Estimates, from a fitted model

# ML-estimated elastic constant C11 [GPa]; ML-estimated incompressibility [gigapascals]; ML-estimated volume per atom [Å³]; ML-estimated highest Γ-point phonon frequency [cm⁻¹]
SrIBr: 43.9 25.4 35.2 150
Fe0.87Mn0.13: 202 140 12.06 310
Fe2ZrS4: 97 62 18.68 390
Al8P3Ga7O30: 215 150 11.11 1100
MnSi4Ru: 311 173 13.04 480
cubic RbPd0.8Ni0.2 [Fm-3m]: 26.6 19.0 34.4 290
GeB: 223 123 13.17 770
LiCaF3: 133 75 11.06 430
HoRu2B2C: 332 220 12.01 1100
V5Pd2: 276 200 14.12 300
CaCu9Sb3S11: 88 56 19.36 350
Nb1.02Ir0.98: 452 270 15.65 200
Dy0.6Er0.4: 76 42.3 31.0 130
Sc0.9Y0.1N: 407 213 11.61 570
YNbV: 120 90 20.8 260
Ca(LiO)2: 195 88 10.67 520
Ce0.2Sr0.8B5.9: 402 160 10.47 1300
RbSrF3: 87 42.7 20.1 320
Ag3AlCrPd3: 168 129 15.57 260
AuPt: 306 227 15.83 150
Hf3CrFe3Cl21: 29.1 15.3 24.9 380
V0.09Ta0.91: 269 196 17.75 220
Ca3Mn9CdSb2: 104 63 19.37 270
TiVP: 313 169 13.65 460
Ge0.98Si0.02O2: 123 83 12.09 950
Rh0.2Pt0.8: 348 265 14.79 190
Ni3O: 257 184 10.09 460
Ta3Mo: 307 206 17.40 210
Pt0.71Rh0.29: 357 269 14.69 210
In0.96Ge0.04: 52 41.8 26.2 130
EuCaPO: 122 63 20.7 440
tetragonal La3Ni29Si4B10 [P4/nmm]: 267 184 11.17 630